Crystal  Space group  System  Functional  Remark  Result
film of Y₅Si₃ on GaP(110)  -  -  ML-DFT (r2SCAN)  -  areal energy density of the interface -0.85 J/m²
NaSr3Si2N5  C2/c  temperature: 300  ML-DFT (r2SCAN)  -  r2SCAN-BTE orientationally averaged lattice thermal conductivity at 300 K in the isotopically pure limit 2.33 W m⁻¹ K⁻¹
monolayer SnSe2 on Mg(0001)  -  -  ML-r²SCAN+rVV10  -  unrelaxed work of separation W_sep 6.53 J/m²
ReRu2GeN  P4/nmm  -  ML-DFT (r2SCAN)  -  formation energy from the elements -0.03 eV per atom
LiDy2AgTe4  P-1  -  ML-r²SCAN and PBEsol  -  ε_∞ 9.8
SrZr  Cmcm  Zr and Sr on each other's sites, charge: 0  ML-DFT (r2SCAN)  -  antisite pair formation energy (nearby sites) 1.40 eV
P63/mmc WSe2(0001) on R-3m KErTe2(10-14)  -  -  ML-r²SCAN+rVV10  this method failed a lab check  work per unit area to separate the interface into two free surfaces 0.29 J/m²
potassium rhenium oxide (K₃ReO₅)  P2₁2₁2₁, No. 19  (001) slab  ML-DFT (r2SCAN)  -  ionization potential 4.26 eV